Machine-learning estimates, not calculations

At the estimated hybrid DFT (HSE06) level, Cd on Si's site next to a vacancy of Si in alpha-quartz SiO2 [P3221] (remark: shallow levels aren't counted) shows a (3-/4-) level relative to the valence band maximum of 5.94 eV.
According to surrogate hybrid DFT (HSE06), a sulfur substitutional on nitrogen next to a germanium substitutional on boron (S(N)–Ge(B)) in h-boron nitride [#194] (remark: shallow levels aren't counted) has a (1+/0) level relative to the valence band maximum of 1.82 eV.
According to surrogate hybrid DFT (HSE06), a vacant germanium site next to a sulfur substitutional on germanium (Va(Ge)–S(Ge)) in zinc-blende SiGe (an ordered alloy) (remark: shallow levels aren't counted) has an acceptor ionization energy (0/1-) of 0.73 eV.
At the ML-predicted hybrid DFT (HSE06) level, a magnesium substitutional on indium next to a calcium substitutional on indium (Mg(In)–Ca(In)) in cubic indium phosphide [#216] (remark: shallow levels aren't counted) shows an acceptor ionization energy (0/1-) of 0.05 eV.
According to estimated hybrid DFT (HSE06), a vacant oxygen site next to a strontium substitutional on indium (Va(O)–Sr(In)) in bixbyite indium oxide [#206] (remark: shallow levels aren't counted) has a (2+/1+) level relative to the valence band maximum of 0.09 eV.
According to ML-predicted hybrid DFT (HSE06), a tin substitutional on aluminum next to a manganese substitutional on aluminum (Sn(Al)–Mn(Al)) in wurtzite aluminum nitride [#186] (remark: shallow levels aren't counted) has a (0/2-) level relative to the valence band maximum of 4.93 eV.
According to surrogate hybrid DFT (HSE06), a lutetium substitutional on cerium next to a chlorine substitutional on oxygen (Lu(Ce)–Cl(O)) in fluorite ceria (remark: shallow levels aren't counted) has a (2+/0) level relative to the valence band maximum of 0.79 eV.
At the estimated hybrid DFT (HSE06) level, a manganese interstitial defect next to a germanium substitutional on gallium (Mn(i)–Ge(Ga)) in monoclinic gallium oxide (remark: shallow levels aren't counted) shows a (2+/1+) level relative to the valence band maximum of 3.2 eV.
At the ML-estimated hybrid DFT (HSE06) level, a sodium interstitial defect next to a sulfur substitutional on arsenic (Na(i)–S(As)) in cubic aluminum arsenide (remark: shallow levels aren't counted) shows a (2+/0) level relative to the valence band maximum of 1.8 eV.
At the ML-predicted hybrid DFT (HSE06) level, F on S's site next to Sn on Mo's site in 2H-MoS2 [P63/mmc] (remark: shallow levels aren't counted) shows an acceptor ionization energy (0/1-) of 0.26 eV.
According to ML-predicted hybrid DFT (HSE06), a magnesium substitutional on germanium next to a lithium substitutional on germanium (Mg(Ge)–Li(Ge)) in α-quartz germanium dioxide [#152] (remark: shallow levels aren't counted) has an acceptor ionization energy (0/1-) of 1.91 eV.
According to ML-predicted hybrid DFT (HSE06), a tin substitutional on zirconium next to a hafnium substitutional on zirconium (Sn(Zr)–Hf(Zr)) in monoclinic zirconia [#14] (remark: shallow levels aren't counted) has a (0/2-) level relative to the valence band maximum of 4.18 eV.
According to ML-hybrid DFT (HSE06), the gallium self-interstitial next to an oxygen substitutional on nitrogen (Ga(i)–O(N)) in α-gallium nitride (remark: shallow levels aren't counted) has a (4+/2+) level relative to the valence band maximum of 1.2 eV.
According to surrogate hybrid DFT (HSE06), a fluorine-vacancy complex (Va(Si)–F(Si)) in diamond cubic silicon (remark: shallow levels aren't counted) has a (2+/1+) level relative to the valence band maximum of 0.16 eV.
According to estimated hybrid DFT (HSE06), a nickel substitutional on hafnium next to a barium substitutional on hafnium (Ni(Hf)–Ba(Hf)) in baddeleyite-type hafnium oxide (remark: shallow levels aren't counted) has an acceptor ionization energy (0/1-) of 1.48 eV.
According to ML-hybrid DFT (HSE06), As on Y's site next to Cd on Y's site in cubic Y2O3 [Ia-3] (remark: shallow levels aren't counted) has a (2+/1+) level relative to the valence band maximum of 0.73 eV.
At the ML-predicted hybrid DFT (HSE06) level, a cobalt interstitial defect next to a carbon substitutional on oxygen (Co(i)–C(O)) in hexagonal lanthanum oxide (remark: shallow levels aren't counted) shows a (8+/7+) level relative to the valence band maximum of 1.31 eV.
According to ML-hybrid DFT (HSE06), Ge on Mg's site next to a vacancy of O in MgO [Fm-3m] (remark: shallow levels aren't counted) has a (0/2-) level relative to the valence band maximum of 5.66 eV.
At the ML-predicted hybrid DFT (HSE06) level, a cobalt interstitial defect next to a vacant oxygen site (Co(i)–Va(O)) in wurtzite zinc oxide [#186] (remark: shallow levels aren't counted) shows a (3+/2+) level relative to the valence band maximum of 1.04 eV.
According to estimated hybrid DFT (HSE06), a sodium interstitial defect next to a titanium substitutional on hafnium (Na(i)–Ti(Hf)) in HZO [#7] (an ordered alloy) (remark: shallow levels aren't counted) has an acceptor ionization energy (0/1-) of 4.83 eV.
At the estimated hybrid DFT (HSE06) level, an iron interstitial defect next to a carbon substitutional on aluminum (Fe(i)–C(Al)) in α-alumina [#167] (remark: shallow levels aren't counted) shows an acceptor ionization energy (0/1-) of 5.08 eV.
At the ML-estimated hybrid DFT (HSE06) level, a manganese interstitial defect next to a hafnium substitutional on silicon (Mn(i)–Hf(Si)) in β-silicon nitride (remark: shallow levels aren't counted) shows a (1-/2-) level relative to the valence band maximum of 5.11 eV.
At the ML-predicted hybrid DFT (HSE06) level, a titanium substitutional on gallium next to a lanthanum substitutional on gallium (Ti(Ga)–La(Ga)) in zinc-blende gallium arsenide (remark: shallow levels aren't counted) shows a (1+/0) level relative to the valence band maximum of 0.74 eV.
At the surrogate hybrid DFT (HSE06) level, a manganese interstitial defect next to a substitutional gallium dopant (Mn(i)–Ga(C)) in carbon [#227] (remark: shallow levels aren't counted) shows a (1+/0) level relative to the valence band maximum of 3.06 eV.